# Values estimated by a neural network for known or invented materials

Compound	Space group	Theory	Bulk modulus [GPa]
SnMoO5	C2/m	ML-r²SCAN+rVV10	85
Ag2CaSiSe2S2	P-1	ML-r²SCAN+rVV10	48.2
Cs4NiPtAs4	Amm2	ML-r²SCAN+D4	21.7
Pd6OsAu	Pm-3	ML-r2SCAN meta-GGA	200
Na2CuHfO4	C2/m	ML-r²SCAN+U	98
Mg4Zr5Rh6	Fd-3m	ML-r2SCAN meta-GGA	125
Sr2Ni2(PO4)3F2	P-1	ML-r²SCAN+U	73
ZrCo2O4	Pnma	ML-r²SCAN+U	177
BGGS (BaGa2GeS6)	C2/c	ML-r²SCAN+rVV10	35.7
SrCu2Ga	Fm-3m	ML-r2SCAN meta-GGA	58
Nb4Ru5Zn	P4/mmm	ML-r2SCAN meta-GGA	234
MgIn4P2	Cmmm	ML-r²SCAN+rVV10	45.7
LiInTeS	Cc	ML-r²SCAN+rVV10	33.3
La2PtSn3	Cm	ML-r2SCAN meta-GGA	71
CdLaScHfO6	Pc	ML-r2SCAN meta-GGA	171
MnSn10As7P2	P3	ML-r2SCAN meta-GGA	43.7
GaNi8Ag2Pt3	R-3m	ML-r2SCAN meta-GGA	187
Ca9In5Ge3Rh3C12	P4/mmm	ML-r²SCAN+D4	82
CoFeGe2O7	P1	ML-r²SCAN+U	144
Sc2Ga2Si3Te5S6	R-3	ML-r²SCAN+rVV10	26.2
C17H15N7O	P-1	ML-r2SCAN meta-GGA	11.6
TiWIr6	P4/mmm	ML-r2SCAN meta-GGA	348
InS(SH)	Pmn21	ML-r²SCAN+rVV10	47.7
Ta5Mn2V2Mo2C11	P4/mmm	ML-r2SCAN meta-GGA	295
Ir2CuB2	P-3m1	ML-r2SCAN meta-GGA	240
La2YAg3Te6	P-1	ML-r²SCAN+rVV10	44.2
CdGe2Te3	Immm	ML-r²SCAN+rVV10	53
LaCo2Ge2	I4/mmm	ML-r2SCAN meta-GGA	99
RaCaBiTaO6	P21/m	ML-r2SCAN meta-GGA	96
KBiTe2	R-3	ML-r²SCAN+rVV10	26.9
Ni5Al	Pmm2	ML-r2SCAN meta-GGA	205
Y4AuZn2Al	R-3m	ML-DFT (PBEsol)	74